ML estimates for known or invented materials (not simulated directly):

ML-r2SCAN+rVV10 predicts that the Al-ended AlB2(0001) (aluminium diboride structure)–Ca(111) interface (remark: this method failed a lab check) has a wetting angle of 0 °.

ML-r2SCAN+rVV10 gives the TaN-ended TaN(0001) (ε-TaN structure)–AgMg(110) interface (remark: this method failed a lab check) a wetting angle of 20 °.

ML-r2SCAN+rVV10 gives the CoSi2(111) (fluorite structure)–K(110) interface (remark: this method failed a lab check) a wetting angle of 0 °.

ML-r2SCAN+rVV10 predicts that the Ti2N(111) (anti-rutile structure)–CuAu(101) interface (remark: this method failed a lab check) has a wetting angle of 25 °.

ML-r2SCAN+rVV10 predicts that the CaO(001) (rock salt structure)–Au(001) interface (remark: this method failed a lab check) has a wetting angle of 113 °.

ML-r2SCAN+rVV10 gives Ir(001) on TiAl-ended Ti3AlC(111) (antiperovskite structure) (remark: this method failed a lab check) a wetting angle of 27 °.

ML-r2SCAN+rVV10 gives the SrO(001) (rock salt structure)–Mg(0001) interface (remark: this method failed a lab check) a wetting angle of 96 °.

ML-r2SCAN+rVV10 gives the MgB-ended MgB2(10−14) (aluminium diboride structure)–CoAl(110) interface (remark: this method failed a lab check) a wetting angle of 89 °.